Estimated by a model fitted to DFT

2H-MoS2 in P6_3/mmc, no. 194, gallium substituting for molybdenum adjacent to silicon substituting for sulfur by ML-HSE06 hybrid DFT → binding energy (positive if bound) for Ga_Mo⁰ + Si_S⁰ ⇌ (Ga_Mo–Si_S)⁰ 1.2 eV
monoclinic HfO2, phosphorus substituting for oxygen adjacent to tin substituting for hafnium by ML-estimated HSE06 hybrid DFT → binding energy (positive if bound) for neutral defects 0.69 eV
InGaZnO4 in P2/m, no. 10, hydrogen at an interstitial site adjacent to vanadium at an interstitial site, ordered alloy phase by ML-predicted HSE06 hybrid DFT (remark: shallow levels aren't counted) → (1+/0) donor level above the valence band 2.98 eV
HfZrO4 in Pc, no. 7, iodine substituting for oxygen adjacent to cobalt at an interstitial site, ordered alloy phase by surrogate HSE06 hybrid DFT → binding energy (positive if bound) for I_O¹⁺ + Co_i¹⁻ ⇌ (I_O–Co_i)⁰ 0.72 eV
zircon-type HfSiO4, chlorine at an interstitial site adjacent to hydrogen at an interstitial site by ML-predicted HSE06 hybrid DFT → binding energy (positive if bound) for neutral defects 3.5 eV
β-Si3N4 in P6_3/m, no. 176, sulfur substituting for nitrogen adjacent to antimony substituting for silicon by estimated HSE06 hybrid DFT → binding energy (positive if bound) for Fermi energy at the conduction band edge 0.5 eV
bulk 2H-WSe2, niobium hopping between interstitial positions, charge state +1 by ML-predicted r2SCAN meta-GGA → migration barrier 1.44 eV
sinoite (Si2N2O), molybdenum substituting for silicon adjacent to sodium at an interstitial site by ML-HSE06 hybrid DFT (remark: shallow levels aren't counted) → (2+/1+) double donor level above the valence band 1.58 eV